compound, space group, case, theory, result
Y₂Pd₃LaGa₄, P4̄m2, -, ML-r2SCAN meta-GGA, C_abs/V of a small sphere in water (400–700 nm) 26.7 μm²/μm³
BaFCl, Pnma, -, ML-r²SCAN+SOC, r2SCAN band gap with spin-orbit coupling 6.34 eV
Co₅PtIn₆, Cmmm, -, ML-r2SCAN meta-GGA, net spin moment 0.001 μ_B/atom
Ti₂₁Cu₇Pd₆Pt₂, P6̄2m, -, ML-r2SCAN meta-GGA, reflectance at a wavelength of 550 nm 55.3 %
MgBeWMoN₄, R3m, -, ML-r2SCAN meta-GGA, glass limit of κ_lat 2.19 W/(m·K)
Y3AgSnSe7, P63, -, ML-r²SCAN+rVV10 shifted to the HSE06 gap, RI at 589 nm (polarization ⊥ c) 3.22
La₂OsNi, P2₁/m, -, ML-r2SCAN meta-GGA, lowest plasmon energy 11.2 eV
La₈Al₃Cu₁₂Ni₄Ge₉Ir₄, I4/mmm, -, ML-r2SCAN meta-GGA, interband ε2 at 3 eV 11.3
ZnCd₂F₆(100) surface, P4₂/mnm, from the bulk band edges, ML-r²SCAN+U, E_vac − E_CBM 5.28 eV
Sr₃Ni₂H₉, I4/mmm, -, ML-r2SCAN meta-GGA, "resistivity × MFP, worst axis 79 ×10⁻¹⁶ Ω m²"
SrZr₂Ga₆Si₃, Imm2, -, ML-r2SCAN meta-GGA, ν 0.240
K₂RbTl₃Cl₆, P2₁/c, -, ML-r²SCAN and r²SCAN+rVV10, phonon contribution to the static permittivity 7.5